Estimated by a model fitted to DFT

estimated r²SCAN+rVV10 predicts that a Zr5Ge3(10-10) [P6_3/mcm]/Mo(110) [Im-3m] junction has a work per unit area to separate the interface into two free surfaces of 4.6 J/m².

estimated r²SCAN+rVV10 gives a Rh2P(100) [Fm-3m]/CaCd2As2(0001) [P-3m1] junction (remark: this method failed a lab check: work of separation) a work per unit area to separate the interface into two free surfaces of 2.3 J/m².

estimated r²SCAN+rVV10 gives a Ru7B3(0001) [P6_3mc]/W(111) [Im-3m] junction a work per unit area to separate the interface into two free surfaces of 5.7 J/m².

estimated r²SCAN+rVV10 predicts that Cmcm Pd3S(110) on Imma Zn2SnO4(100) [spinel (110)] (remark: this method failed a lab check: work of separation) has a work per unit area to separate the interface into two free surfaces of 1.8 J/m².

estimated r²SCAN+rVV10 gives Pm-3m ThRh3(100) on R-3c CaCO3(10-14) (remark: this method failed a lab check: work of separation) a work per unit area to separate the interface into two free surfaces of 0.8 J/m².

estimated r²SCAN+rVV10 gives P63/mmc Ti2GaC(0001) on R-3c Al2O3(01-12) (remark: this method failed a lab check: work of separation) a work per unit area to separate the interface into two free surfaces of 2.5 J/m².

estimated r²SCAN+rVV10 gives a Ti(0001) [P6_3/mmc]/Nb3Si(100) [P4_2/n] junction a work per unit area to separate the interface into two free surfaces of 4.4 J/m².

estimated r²SCAN+rVV10 gives P42/mnm RuO2(101) on C2/m Sr2Ru3O10(100) a work per unit area to separate the interface into two free surfaces of 1.2 J/m².

estimated r²SCAN+rVV10 gives Fd-3m YPt2(110) on P21/m ZrTe3(10-1) a work per unit area to separate the interface into two free surfaces of 1.7 J/m².

estimated r²SCAN+rVV10 gives a Cu3Au(110) [Pm-3m]/TiIr3(100) [Pm-3m] junction a work per unit area to separate the interface into two free surfaces of 4.4 J/m².

estimated r²SCAN+rVV10 predicts that a MnS(100) [Fm-3m]/MgTe2(100) [Pa-3] junction has a work per unit area to separate the interface into two free surfaces of 0.5 J/m².

estimated r²SCAN+rVV10 predicts that a TiAlN2(001) [P4/mmm] [rock salt (100)]/NdSb(100) [Fm-3m] junction has a work per unit area to separate the interface into two free surfaces of 1.3 J/m².

estimated r²SCAN+rVV10 predicts that a NdHg(110) [Pm-3m]/CoSn(20-21) [P6/mmm] junction has a work per unit area to separate the interface into two free surfaces of 2.1 J/m².

estimated r²SCAN+rVV10 predicts that P-6m2 NbN(10-10) on I-4 Cu2ZnGeTe4(001) (remark: this method failed a lab check: work of separation) has a work per unit area to separate the interface into two free surfaces of 1 J/m².

estimated r²SCAN+rVV10 predicts that a Pt5Se4(001) [P2_1/c]/Au(110) [Fm-3m] junction has a work per unit area to separate the interface into two free surfaces of 1.4 J/m².

estimated r²SCAN+rVV10 gives a Pd(111) coating on TaN-terminated ε-Fe2N-type Ta2N(10−11) (remark: this method has passed no lab check, and failed one on pairs that react) a reversible work per unit area to separate the interface into two free surfaces of 3.7 J/m².